Estimates for ideal, clean interfaces

Ag2SO4(011) [Fddd] grown on AlInP2(112) [P-4m2] [zincblende (110)] / ML-estimated r2SCAN+rVV10 / work of separation: 1.57 J m⁻²
P63/mmc Ta2GaC(0001) on P4/nmm CaHCl(001) / ML-estimated r2SCAN+rVV10 (remark: this method failed a lab check: work of separation) / work of separation: 0.41 J m⁻²